README: all listed values are machine-learned estimates of what the stated method would give and should not be cited as calculations or measurements. Some random noise has been added.

Note that the ML-estimated HSE06 pair binding energy (neutral charge states, negative if unbound) for a single B interstitial adjacent to one Na atom in place of a host Ge atom in germanium is 4.02 eV.
The value we adopt for the ML-estimated r2SCAN segregation energy (minimum dopant energy over interface sites minus its energy within the semiconductor) of an extra O atom between lattice sites at the junction of Zr3In and Si(001) (remark: an idealized interface) is -0.8 eV.
Checked the ML-estimated r2SCAN segregation energy (negative when the best interface site is more stable than a site inside the semiconductor) for Si substituting for Ge where Na meets Ge(111) (remark: an idealized interface) and got about -0.23 eV.
Result for the nearest-neighbour configuration of Sc at a site normally held by Cu and Li substituting for Cu in cuprite Cu2O (remark: all defects neutral), ML-estimated HSE06 level, defect-pair binding energy: 1.1 eV.
Property: pair dissociation energy (energy needed to split the neutral pair into isolated neutral defects); system: Pd at an interstitial site directly beside substitutional Cd in germanium; ML-estimated HSE06 value: about 1.0 eV.
Result for a layer of Pb(111) on a substrate of β-YF3-type YF3(111) with a sheet density of 4.2e14 N atoms per cm² sandwiched between them (remark: this method failed a lab check: a work of adhesion's change between two substrates), ML-estimated r2SCAN+rVV10 level, interfacial work of separation: 0.8 J/m2.
For a system consisting of C with Sr on a host lattice site sitting right next to Zr on a host lattice site (remark: all defects neutral), the ML-estimated HSE06 binding energy is 2.1 eV.
The relaxed adhesion energy (work per area to split the interface, minimized over which surface keeps the impurity) for the interface between Cu(001) and MnP-type NiSi(011) containing H at a dose of 2.3e14 cm^-2 (remark: not checked against measurements), according to ML-estimated r2SCAN, is about 2.4 J/m2.
Using ML-estimated r2SCAN, we find that the work of separation after relaxation for α-cristobalite-type SiO2(101) coated with Rh(111), with 0.83 ML of H at the boundary (remark: not checked against measurements) is 0.1 J/m2.
ML-estimated r2SCAN interfacial segregation energy (energy at the preferred interface site, taking the semiconductor interior as zero) for the Mg-on-Si substitution at the plane of contact between NiGa (CsCl type) and Si(111) (remark: an idealized interface): about -2.5 eV.
Within ML-estimated HSE06, the binding energy (separated minus paired, all defects neutral) for the nearest-neighbour pair of a single As atom replacing Se and Mg on the W sublattice in monolayer WSe2 comes to 0.8 eV.
Note on one Ag atom in an interstitial position adjacent to a single vanadium interstitial in Si: binding energy (drop in energy from two distant neutral defects to one neutral pair) with ML-estimated HSE06 is 0.94 eV.
For wurtzite-type GaN(10-10) covered first with 2.3e14 Si atoms per square centimetre and then with Bi(0001) (remark: not checked against measurements), the work of adhesion (energy per area to part the interface into relaxed surfaces, leaving the impurity where the energy is lower) expected from ML-estimated r2SCAN is 0.6 J/m2.
In this work, the interface segregation energy (referenced to the dopant inside the semiconductor, negative if the best interface site attracts it) for Mn at an interstitial site at the interface of NiGe on Ge(001) (remark: an idealized interface) at the ML-estimated r2SCAN level is -2.3 eV.
